Machine-learning estimates, not calculations

formula  space group  case  functional  remark  ε(2-/-) − Ev [eV]
zinc-blende Si0.5Ge0.5  F-43m, cubic  P-Na pair (P_Ge–Na_Si), ordered alloy phase  ML-HSE06  shallow levels aren't counted  0.69
m-HfO2  -  N-Mn pair (N_i–Mn_Hf)  surrogate HSE06  shallow levels aren't counted  3.17